Sc₅As₄Se in I4/m
functional: ML-r²SCAN
bulk modulus: 91 GPa

In₃W₆N₉O in P6̄, (W_In + In_W) defect complex, charge: 0
functional: ML-r²SCAN
energy to exchange two nearby atoms: 5.74 eV

Ca₂GaH₇ in C2/c
functional: ML-r²SCAN
electron effective mass: 0.97 electron masses

KRu₄Ga₂As₂ in I4/mmm, (Ru_K + K_Ru) defect complex, charge: 0
functional: ML-r²SCAN
energy to exchange two nearby atoms: 4.43 eV

PtSnAl₂ in P4/mmm
functional: ML-r²SCAN
plasma frequency: 7.49 eV

Sc₄Pd₃Pt₂ in C2/m, (001) face
functional: ML-r²SCAN
work function: 3.91 eV

Nd2Ru15Al2 in R-3m
functional: ML-r²SCAN
bulk modulus: 216 GPa

Tm₁₄Ta₄Bi₆O₅ in I4₁/a
functional: ML-PBEsol + spin-orbit coupling
phonon-limited resistivity at 300 K: 120 μΩ cm